A fitted model's guesses for materials that may not exist (not first-principles results)

ML-r2SCAN predicts that Ba<sub>7</sub>Al<sub>6</sub>HfO<sub>18</sub> (R-3) has an ε<sub>∞</sub> (r2SCAN) of 3.3.
ML-r2SCAN and HSE06 predicts that Sc<sub>2</sub>GeSe<sub>4</sub> (R-3m) has a clamped-ion dielectric permittivity ε(∞) of 10.
ML-r2SCAN gives Ba<sub>4</sub>TiO<sub>6</sub> (R-3c) a clamped-ion dielectric permittivity ε(∞) of 4.4.
ML-r2SCAN gives Na<sub>6</sub>WN<sub>4</sub> (P4<sub>2</sub>/nmc) a clamped-ion dielectric permittivity ε(∞) of 4.0.
ML-r2SCANh predicts that Li<sub>30</sub>Be<sub>3</sub>Zn<sub>2</sub>O<sub>20</sub> (P2<sub>1</sub>) has a clamped-ion dielectric permittivity ε(∞) of 2.7.
ML-HSE06, on the structure from r2SCAN gives ScBiO<sub>3</sub> (Pbcm) an electronic contribution to the relative permittivity at the HSE06 level of 5.1.
ML-r2SCAN and HSE06 gives SrCaYRuO<sub>6</sub> (P2<sub>1</sub>) a clamped-ion dielectric permittivity ε(∞) of 4.7.
ML-HSE06, on the structure from r2SCAN predicts that SrSi<sub>6</sub>N<sub>8</sub> (Imm2) has an electronic contribution to the relative permittivity at the HSE06 level of 4.2.
ML-HSE06 gives Nb<sub>2</sub>WO<sub>8</sub> (P1) a clamped-ion dielectric permittivity ε(∞) of 4.6.
ML-r2SCAN gives NaLi5F6 (C2/m) a clamped-ion dielectric permittivity ε(∞) of 2.0.
ML-r2SCAN gives Ga<sub>7</sub>BN<sub>8</sub> (Cm) a clamped-ion dielectric permittivity ε(∞) of 5.4.
ML-r2SCAN+U and HSE06 gives AlGaF6 (P-3c1) a clamped-ion dielectric permittivity ε(∞) of 2.0.